Machine-learning estimates, not calculations

Calculations on a γ′-Cu₃Al(100)/hexagonal La(0001) junction with estimated r2SCAN+rVV10 yield a work of separation of 2.59 J/m². With estimated r2SCAN+rVV10, we obtain for Pm-3m YB6(111) on R-3m MgAl2Se4(0001) (remark: this method failed a lab check: work of separation) a work of separation of 0.31 J/m². With estimated r2SCAN+rVV10, we obtain for P4/nmm PrOCl(001) on Fdd2 PtF4(110) a work of separation of 0.97 J/m². Calculations on NaTaO₃(001) with an AgMg(110) overlayer with estimated r2SCAN+rVV10 (remark: this method failed a lab check: a work of adhesion's change between two substrates) yield a work of separation of 1 J/m². With estimated r2SCAN+rVV10, we obtain for a D03 Fe₃Si(110)/cubic BaO(100) junction (remark: this method failed a lab check: work of separation) a work of separation of 1.27 J/m². With estimated r2SCAN+rVV10, we obtain for a hexagonal Ti(0001)/D03 Fe₃Al(100) junction a work of separation of 4.49 J/m². Calculations on a δ-NbN(100)/rhombohedral CaGa₂As₂(112̄0) junction with estimated r2SCAN+rVV10 (remark: this method failed a lab check: work of separation) yield a work of separation of 1.2 J/m². Calculations on an orthorhombic Ta₅B₆(010)/cubic MgSe₂(100) junction with estimated r2SCAN+rVV10 (remark: this method failed a lab check: work of separation) yield a work of separation of 1.38 J/m². With estimated r2SCAN+rVV10, we obtain for P63/mmc Mg(0001) on F-43m CdTe(111)B (remark: this method failed a lab check: work of separation) a work of separation of 0.68 J/m². With estimated r2SCAN+rVV10, we obtain for a tetragonal Hf₂Si(101)/orthorhombic CoB(001) junction a work of separation of 4.31 J/m². With estimated r2SCAN+rVV10, we obtain for a tetragonal Ta₂B(001)/hexagonal NbAu₂(112̄0) junction a work of separation of 4.55 J/m². With estimated r2SCAN+rVV10, we obtain for a cubic YPt₃(110)/cubic Ba₂MgWO₆(110) junction (remark: this method failed a lab check: work of separation) a work of separation of 1.82 J/m².